GeNi4P [Pnma, no. 62] by ML-r2SCAN => Drude plasma frequency 3.5 eV
amorphous SiO2/HfO2 with an oxide layer of 75% Ta and 25% Pa by ML-r2SCAN (remark: a learned potential made the glass; this method failed a lab check; the HfO2 is largely crystalline) => threshold voltage shift -0.21 V
non-crystalline Hf0.46N0.35O0.03H0.16 (2.185 g/cc) by ML-r2SCAN+rVV10 (remark: a learned potential made the glass) => Young's modulus 180 GPa
CdCo3Ru4O12 [Im-3] by ML-r2SCAN => enthalpy of formation -1.1 eV/atom
GaPt2Ru(1 1 1) surface [P4/mmm, no. 123] by an ML model of the study of adsorption in HSE06+D4 (starting from r2SCAN's structures) => CO adsorption energy (HSE06+D4) -2.3 eV
non-crystalline YOxNy (O:N = 15:85) by ML-r2SCAN with HSE06's shift (remark: a learned potential made the glass; this method failed a lab check) => predicted Tauc-plot optical bandgap 2.6 eV
Ca3Ga3Ge2O14Ta [P321, no. 150] by ML-r2SCAN => ion-clamped dielectric constant 3.4
amorphous Al59La32Ni9 oxide by ML-r2SCAN+rVV10 (remark: a learned potential made the glass) => density 4.6 g/cm^3
Cu3Au(111)/B-type pentoxide-type niobium pentoxide (111) interface by ML-r2SCAN+rVV10 with HSE06 band edges => Schottky barrier to the conduction band 0.6 eV
amorphous Hf48La38Si14 oxide by ML-r2SCAN (remark: a learned potential made the glass) => zero-frequency dielectric constant 19
L12 NbRh3(100)/A15 tungsten(100) junction by ML-r2SCAN+rVV10 (remark: this method failed a lab check) => work of separation 6.2 J/m2
In3Te4Tl [I422, no. 97] by an ML model of an optimally tuned hybrid with spin-orbit coupling => predicted energy gap 0.7 eV
Pb3Se4 [C2/m, no. 12], 300 K by ML-r2SCAN+rVV10 => isotopically pure lattice thermal conductivity 0.8 W/(m K)
CuMn2Zr3 [P4/mmm, no. 123] by ML-r2SCAN => Drude plasma frequency 4.1 eV
Ba3InP3 [Pnma, no. 62] by ML-HSE06 => predicted energy gap 1.2 eV
Bi2O2Se [I4/mmm], Se vacancy by an ML model of the study of a defect (r2SCAN, against HSE06's band edges) (remark: further charges may be stable) => energy of formation of the defect with the Fermi energy at the gap centre, in the growth limit that favours it -0.3 eV
Sb(0001) on SrF2(111) (fluorite structure) by ML-r2SCAN+rVV10 (remark: this method failed a lab check) => work of separation 0.2 J/m2
non-crystalline Ti0.44Si0.34P0.22O2.11 by ML-r2SCAN+rVV10 (remark: a learned potential made the glass) => Young's modulus 69 GPa
IrBi4Cl2 [C2/m] by ML-r2SCAN+rVV10 => Drude plasma frequency 1.4 eV
platinum(111) contact to 1L germanium selenide by ML-r2SCAN+rVV10 with HSE06 band edges (remark: this method failed a lab check) => Schottky barrier to the conduction band 1.0 eV
RuZr2 [I4/mcm, no. 140] by ML-r2SCAN => predicted energy gap 0.0 eV
nickel(001)/orthorhombic perovskite-type calcium titanate (100) interface by ML-r2SCAN+rVV10 with HSE06 band edges => Schottky barrier to the conduction band 0.2 eV
P2Ra2S6 [R-3m, no. 166], point defect S_{P} by ML-r2SCAN+rVV10 with HSE06 band edges (remark: further charges may be stable) => (0/-) charge transition level above the VBM 1.8 eV
non-crystalline PBiOxNy (P:Bi = 92:8, O:N = 44:56) by ML-r2SCAN (remark: a learned potential made the glass) => zero-frequency dielectric constant 8
NaPrMn [P63/mmc] by ML-r2SCAN => enthalpy of formation 0.2 eV/atom
In0.5625Ga0.4375As/In0.875Ga0.125As0.0625P0.9375 on InP(001) by ML-HSE06 + SOC (remark: this method failed a lab check) => VBM of In0.5625Ga0.4375As relative to In0.875Ga0.125As0.0625P0.9375 0.4 eV
Ga6LaY3(1 0 0) surface [P4/nmm, no. 129] by ML-PBEsol => work function Φ 3.6 eV
amorphous SiO2/HfO2 with a mixed-oxide dipole layer (50% Bi, 50% Pr) by ML-r2SCAN (remark: a learned potential made the glass; this method failed a lab check; the HfO2 is largely crystalline) => threshold voltage shift -0.69 V
non-crystalline Ge0.5Si0.33Te0.17 by ML-r2SCAN+rVV10 (remark: a learned potential made the glass) => formation energy per atom 0.2 eV/atom
C9H8ClAsO3 [P-1] by ML-r2SCAN+rVV10 => effective mass of electrons 5 m_e
Bi2MnS4(0 0 1) surface [C2/m, no. 12], from the bulk band edges by ML-r2SCAN+rVV10 => ionization potential 5.2 eV
a-W0.66Ir0.34 by ML-r2SCAN (remark: a learned potential made the glass) => density 16.6 g/cm^3